compound & space group & theory & shear modulus [GPa] \\
\hline
SrZn$_{3}$As$_{2}$Au$_{2}$S$_{10}$ & P4mm & ML-r2SCAN+rVV10 & 14.1 \\